interface of β-AlxIn1−xGaO3 (x = 0.75) with β-Al1.25In0.5Ga0.25O3 (substrate: β-Ga2O3(001)); an ML model of a dielectric-dependent hybrid + SOC (remark: this method failed a lab check); VBM of the first layer relative to the second layer: 0.1 eV
Rh(111) on top of CdF2(110); ML-r²SCAN+rVV10 with HSE06 band edges; n-type Schottky barrier: 1.1 eV
amorphous W73Nb27; ML-r2SCAN (remark: a learned potential made the glass; the modulus is about 15% above a fully relaxed glass's); Young's modulus: 191 GPa
trigonal Eu2SrH2F4 (space group #156); ML-HSE06; electronic contribution to the dielectric constant: 3.2
monolayer ZrS3 on HfTe2; ML-r²SCAN+rVV10; Wad (unrelaxed): 0.3 J/m^2
orthorhombic Rh2Pu4C (space group #69); ML-r²SCAN, quasi-harmonic to first order; r2SCAN-calculated average linear thermal expansivity at T = 300 K: 12 10⁻⁶/K
interface of In0.375Ga0.625As0.75P0.25 with In0.5Al0.25Ga0.25P (substrate: GaAs0.25P0.75(110)); ML-HSE06 + SOC (remark: this method failed a lab check); CBM of the second layer relative to the first layer: 0.2 eV
amorphous 36.6Y2O3-36.6WO3-16B2O3-10.7SiO2 (mol%); ML-r2SCAN (remark: a learned potential made the glass); total dielectric constant (electronic + ionic): 13
trigonal Ba2SeF2 (space group #164); ML-r2SCAN; G: 24 GPa
a-As63S37; an ML model of a learned potential; volumetric mass density: 3.6 g/cm3
rhombohedral AlSc3O6 (space group #148), diffusion of interstitial Sc, ion charge: 3, path: the easiest; ML-r²SCAN on a learned potential's paths; diffusion barrier: 2.0 eV
Ni5Rh2Ir (space group I4/mmm); ML-r2SCAN; bulk modulus: 236 GPa
Mo (space group Im-3m), dilute Nb solute; ML-r2SCAN; dissolution energy from the elemental solute: -0.5 eV
monoclinic MgCoSi (space group #11), (1 0 0) face; ML-r2SCAN; ΔE_CO* (r2SCAN): -1.4 eV
1L-InSe/NiSi2(110); ML-r²SCAN+rVV10; Wad (unrelaxed): 0.3 J/m^2
orthorhombic AlFe6Nb5 (space group #71), (1 1 0) face; ML-RPBE; *OH adsorption energy ΔE from RPBE: -1.4 eV